ML estimates for known or invented materials.

In₆Hg₃Te₁₂Mo₂Se₈ (space group Cc, No. 9) | ML-r²SCAN and r²SCAN+rVV10 | static dielectric constant 16
amorphous SiO2/HfO2 with an oxide layer of 75% Pm and 25% Sn | ML-DFT-r2SCAN (remark: a learned potential made the glass; this method failed a lab check; the HfO2 is largely crystalline) | threshold shift -0.44 V